Machine-learning estimates, not calculations

{"formula": "m-HfO2", "case": "Ni–Ta complex (NiHf–TaHf)", "xc": "estimated hybrid DFT (HSE06)", "remark": "shallow levels aren't counted", "transition level above valence band (-1/-2) [eV]": 4.84}
{"formula": "sapphire (Al2O3)", "case": "Mg–Mn complex (MgAl–MnAl)", "xc": "estimated hybrid DFT (HSE06)", "remark": "shallow levels aren't counted", "transition level above valence band (0/-1) [eV]": 2.68}